# Predictions of a model fitted to DFT for possibly hypothetical materials (not first-principles results)

We ran ML-r2SCAN, quasi-harmonic to first order on AlSnV6 [Pm-3] and found that its r²SCAN orientation-averaged coefficient of linear thermal expansion at room temperature is 9.2 ×10⁻⁶ K⁻¹.
We ran ML-r2SCAN, quasi-harmonic to first order on MnSi2 (manganese disilicide) [I4/mmm] and found that its r²SCAN orientation-averaged coefficient of linear thermal expansion at room temperature is 8.9 ×10⁻⁶ K⁻¹.
When Be2GeO4 [Pnnm] is calculated with ML-r2SCAN, quasi-harmonic to first order, the r²SCAN orientation-averaged coefficient of linear thermal expansion at room temperature is 7.4 ×10⁻⁶ K⁻¹.
When PtMg [Pm-3m] is calculated with ML-r2SCAN, quasi-harmonic to first order, the r²SCAN orientation-averaged coefficient of linear thermal expansion at room temperature is 13.0 ×10⁻⁶ K⁻¹.
When ordered CsMg0.5Cd0.5As [P-4m2] is calculated with ML-r2SCAN+rVV10, quasi-harmonic to first order, the r²SCAN orientation-averaged coefficient of linear thermal expansion at room temperature is 19.9 ×10⁻⁶ K⁻¹.
When LaLu3Al2N6 [R-3m] is calculated with ML-r2SCAN, the average linear thermal expansion coefficient at room temperature is 7.3 ×10⁻⁶ K⁻¹.
When CaSc2O4 (calcium scandate) [Fd-3m] is calculated with ML-r2SCAN, the average linear thermal expansion coefficient at room temperature is 7.1 ×10⁻⁶ K⁻¹.
When Cd6Ni2Sn3Rh6 [C2/m] is calculated with ML-r2SCAN, quasi-harmonic to first order, the r²SCAN orientation-averaged coefficient of linear thermal expansion at room temperature is 13.2 ×10⁻⁶ K⁻¹.